Machine-learning estimates, not calculations

P63/mmc TaS2(0001) on Fm-3m PbS(111) by ML-r2SCAN+rVV10 (remark: this method failed a lab check: work of separation) → work of separation 0.43 J/m²
TiO2 (001) (anatase type) with a Be (0001) overlayer by ML-r2SCAN+rVV10 (remark: this method failed a lab check: a work of adhesion's change between two substrates) → work of separation 1.31 J/m²
hexagonal Tm (0001) covered by hexagonal Ru (10-10) by ML-r2SCAN+rVV10 → work of separation 4.71 J/m²
R-3 Mo3Te4(01-12) on R-3m CdCl2(0001) by ML-r2SCAN+rVV10 (remark: this method failed a lab check: work of separation) → work of separation 0.13 J/m²
tetragonal Nb3Si2 (110) covered by hexagonal TaS2 (0001) by ML-r2SCAN+rVV10 → work of separation 2.03 J/m²
β-W (110) covered by MAX-phase Ti2GaN (0001) by ML-r2SCAN+rVV10 → work of separation 5.29 J/m²
hexagonal AlB2 (0001) covered by antiperovskite Ti3AlC (111) by ML-r2SCAN+rVV10 → work of separation 6.03 J/m²
cubic BaMoO3 (100) covered by hexagonal MoC (10-10) by ML-r2SCAN+rVV10 → work of separation 3.25 J/m²
rhombohedral RbDyO2 (10-14) covered by rhombohedral HgIn (01-12) by ML-r2SCAN+rVV10 (remark: this method failed a lab check: work of separation) → work of separation 0.65 J/m²
CsCl-type ThTe (110) covered by cubic ZrRh3 (111) by ML-r2SCAN+rVV10 → work of separation 3.13 J/m²
rhombohedral ScAlCO (01-12) covered by trigonal Pr2O2S (01-11) by ML-r2SCAN+rVV10 → work of separation 0.79 J/m²
Fddd RuAl2(111) on Fm-3m CdO(100) by ML-r2SCAN+rVV10 → work of separation 2.28 J/m²